Rough figures, taken from calculations and perturbed at random.

The table lists the approximate PBE0 charge-state transition level (0/3-) referenced to the VBM for a vacancy of Si next to interstitial H in HfSiO4 (I41/amd) (remark: the host may rearrange around v_Si–H_i(0)) as about 3.14 eV.
The approximate PBE0 value of the binding energy of the complex (energy cost of separating the pair) for Mg(Al)[-] + N(O)[0] → (Mg(Al)-N(O))[-] for a nitrogen–magnesium defect pair (N(O)–Mg(Al)) in theta-Al2O3 is -0.3 eV.
The binding energy of the complex (energy cost of separating the pair) for Ge(Zr)[0] + Y(Zr)[-] → (Ge(Zr)-Y(Zr))[-] that approximate PBE0 assigns to an yttrium–germanium defect pair (Y(Zr)–Ge(Zr)) in monoclinic ZrO2 (#14) is 0.1 eV.
Based on approximate hybrid DFT (HSE06), the metastable charge-state transition level (0/-) under the CBM for an oxygen–sulfur defect pair (O(i)–S(O)) in monoclinic HfO2 (remark: S_O–O_i(0) has rearranged away from the named sites) is estimated at about 1.36 eV.
Turning to the Si0.5Ge0.5/amorphous Ti0.50(Si,Ge)0.50 interface (sample 15) with P in place of Si at site 1 of layer 2 (neighboring atoms: 2 Ge and 2 Si), the approximate HSE06 (VASP, unrelaxed) n-SBH change amounts to about -0.72 eV.
The predicted Gibbs energy of GB segregation for the Os impurity in Ta at T = 700 K, using approximate DFT (r2SCAN), is -0.3 eV.
With approximate DFT (r2SCAN), the minimum energy found with respect to the nearest pair for charge +1 and defect–defect distance 4.77 Å for a vacancy–yttrium defect pair (v(O)–Y(Hf)) in monoclinic HfO2 is about 0.19 eV.
The approximate hybrid DFT (HSE06) data give the binding energy of the complex (energy cost of separating the pair) for Mg(Hf)[+] + Y(Hf)[-] → (Mg(Hf)-Y(Hf))[0] for an yttrium–magnesium defect pair (Y(Hf)–Mg(Hf)) in monoclinic HfO2 (remark: the host may rearrange around Mg_Hf(+1)) as about 0.39 eV.
Density functional theory with approximate r2SCAN+rVV10 puts the work of separation for hexagonal Co(0001) on GaSb(110) (remark: this method failed a lab check: work of separation) at about 2.12 J/m².
The entry for a (10-11) grain boundary in Ru with its roomy atom taken out and its tight atom taken out records the approximate DFT (r2SCAN) segregation energy per point defect as about -2.34 eV.
The predicted interface segregation energy E_seg with respect to bulk Si for the Si0.75Ge0.25/Si(110) heterostructure with an interfacial Ge or Si atom replaced by B (sheet concentration of 0.6×10¹⁴ atoms/cm²) (remark: the alloy is an ordered stand-in), using approximate DFT (r2SCAN), is -0.2 eV.
Applied to an oxygen–scandium defect pair (O(i)–Sc(Si)) in 4H-SiC, approximate DFT (r2SCAN) gives the binding energy of the complex (energy cost of separating the pair) for Sc(Si)[0] + O(i)[+] → (Sc(Si)-O(i))[+] as about 1.50 eV.
With the approximate DFT (r2SCAN) functional, the highest saddle-point energy for solute jumps for diffusion of the Au(Mo)-v(Mo) complex in bcc Mo works out to about 0.46 eV.
Based on approximate hybrid DFT (HSE06), the binding energy of the complex (energy cost of separating the pair) for E_F = E_v + E_g/2 for Al on Si's site next to Sc on Si's site in 4H-SiC (P63mc) is estimated at about -0.19 eV.
The entry for interstitial tin diffusion in ordered zincblende SiGe (neutral) records the approximate DFT (r2SCAN) 3D migration barrier as about 1.34 eV.
Based on approximate PBE0, the binding energy of the complex (energy cost of separating the pair) for Al(Hf)[-] + S(O)[4+] → (Al(Hf)-S(O))[3+] for Al on Hf's site next to S on O's site in monoclinic HfO2 (P21/c) (remark: a level of Al_Hf–S_O may be missing) is estimated at about 4.2 eV.
